Estimates, from a fitted model

Columns: ML-estimated forbidden gap [electron-volts]; ML-estimated energy of formation [eV atom⁻¹]; ML-estimated characteristic Debye temperature [K]
P₅Sb₃S is 0.92, -0.09, 248
Nd₃.₆La₀.₄GeO₈ is 4.88, -3.40, 387
Sr2V2Te3O15 is 2.67, -2.04, 348
YBi2Cl0.99O4F0.01 is 2.49, -2.20, 298
H₆Pt₂SeN₄ is 2.30, 0.03, 237
Ge₂SO is 1.86, -0.81, 266
Ag₂Sr(SeO₄)₂ (R3̄m, #166) is 3.07, -1.19, 239
Ni₂.₉Co₀.₁P₂O₈ (P2₁/c, #14) is 4.48, -2.01, 573
Cr₂ZnPbS₅ is 1.12, -0.81, 275
Sc₂ClIO₂ is 3.72, -3.04, 280
Zn₁₀In₂TeS₁₂ is 2.68, -0.93, 296
IrP₄ is 0.50, -0.64, 483
Sr₂ZnAsP is 1.40, -1.05, 293
Bi1.9Gd0.1O3 is 3.09, -1.37, 240
Cs₂MgSn₃O₈ (P2₁2₁2₁, #19) is 3.83, -2.12, 327
Ba₀.₃₆Sr₁.₆₄MgWO₆ (I4/m, #87) is 3.57, -3.01, 432
Rb0.92EuTl0.08Br3 is 2.86, -2.22, 139
H0.08Na0.92GaO2 (R-3m) is 4.46, -2.17, 490
Cd₀.₉Hg₀.₁Te is 1.11, -0.47, 156
Li₀.₀₆Ga₀.₉₄Ge₁.₁Zn₀.₉N₃ is 3.13, -0.49, 592
Ba0.87Sn0.13O (Pnma) is 3.36, -2.71, 269
TaPrSe4 is 0.81, -1.38, 197
Ba₂MoSe₅ (Pna2₁, #33) is 1.32, -1.35, 185
GeS₀.₁₂Se₀.₈₈ is 1.21, -0.28, 227